Machine-learning estimates, not calculations

We ran ML-estimated r2SCAN+rVV10 on Tl(0001) on TiB(101) (FeB structure) (remark: this method has passed no lab check, and failed one on pairs that react) and found that its work of separation (WoS) is 1.8 J m-2.